Surrogate-model predictions

| Formula | Symmetry | System | Theory | Result |
|---|---|---|---|---|
| HfZrO4 | Pc | Ga on Hf's site next to La on Zr's site, an ordered alloy | ML-estimated HSE06 | Eb (positive if bound) for Ga_Hf′ + La_Zr′ → (Ga_Hf–La_Zr)′′ 0.15 eV |
| beta-trisilicon tetranitride | P6₃/m | Be_Si–P_N center | estimated HSE06 | Eb (positive if bound) for neutral defects 3.33 eV |
| diamond-cubic germanium | Fd3̄m | B_Ge–Be_Ge center | ML-HSE06 | Eb (positive if bound) for neutral defects -0.87 eV |
| HfO2 | Pca21 | Re migration by the interstitial mechanism, polar orthorhombic, charge +2 | estimated r2SCAN | migration barrier 2.71 eV |